A fitted model's guesses (not calculations)

[ML-r²SCAN] orthorhombic CuZnIn2 in Amm2, no. 38: volume scaling exponent of the magnetic moment = 1.39
[ML-r²SCAN shifted to the HSE06 gap] tetragonal Nb2Ir2GaBi in I-42d, no. 122: double refraction for 589 nm light = 0.105
[ML-r²SCAN+rVV10] Pna21 MgSiN2(010) on R3c LiTaO3(11-20): interface dipole potential step ΔV = -0.41 eV
[ML-r²SCAN] rhombohedral KLu(SO4)2 in R-3, no. 148: atomic volume = 14.2 Å^3/atom
[ML-r²SCAN] orthorhombic F3Ni2Ir in Cmmm, no. 65: reflectivity at 550 nm = 42.6 %
[ML-r²SCAN] orthorhombic CoSb2S4 in Pnma, no. 62, 300 K: thermal-conductivity-weighted median phonon lifetime = 10.8 ps
[ML-r²SCAN] monoclinic Ba2Ag5Zn4 in P21, no. 4: ħω_p (intraband, unscreened) = 3.38 eV
[ML-r²SCAN+rVV10 shifted to the HSE06 gap] orthorhombic Sc2S3 in Fddd, no. 70: n(589 nm) = 2.89
[ML-r²SCAN+rVV10] monoclinic Ag2Ga2Te3Sr in C2, no. 5, 300 K: κL at 100 nm grain size = 0.47 W/mK
[ML-r²SCAN+rVV10] monoclinic Sr2Sb3P3PdSe10 in C2/m, no. 12: E_coh with spin-orbit coupling = 3.45 eV per atom
[ML-r²SCAN+rVV10] monoclinic La6PtP2Se3 in C2/m, no. 12: magnetic moment per atom = 0.001 Bohr magnetons per atom
[ML-r²SCAN] orthorhombic CaSn4 in Imma, no. 74: E_coh with spin-orbit coupling = 3.05 eV per atom
[ML-r²SCAN] orthorhombic Sc3BeGe2 in Pnma, no. 62: volumetric mass density = 4.37 g/cm3
[ML-r²SCAN] Ti4Ga2Ag6PtAu in P6/mmm: imaginary dielectric function ε2 (interband only) at 0.5 eV = 62
[ML-r²SCAN+rVV10] monoclinic Si5Te7S2 in C2/m, no. 12: vibrational free energy at 298 K = -29 meV per atom
[ML-r²SCAN+rVV10] monoclinic Sr2ScInSe5 in C2/c, no. 15: c-axis electron effective mass = 0.52 mₑ